Estimates for ideal, clean interfaces

ML-estimated r²SCAN+rVV10 gives a cubic PaIr₃(100)/cubic Pd(111) stack a separation work of 4.52 J/m2.
ML-estimated r²SCAN+rVV10 gives Fm-3m Cs2ZrCl6(111) on P21/m PbTi3O7(001) a separation work of 0.53 J/m2.
ML-estimated r²SCAN+rVV10 gives a hexagonal MoP(101̄1)/cubic Si(110) stack (remark: this method failed a lab check: work of separation) a separation work of 2.99 J/m2.
ML-estimated r²SCAN+rVV10 predicts that a cubic ScPd₃(100)/cubic Pd₃Sn(111) stack has a separation work of 3.26 J/m2.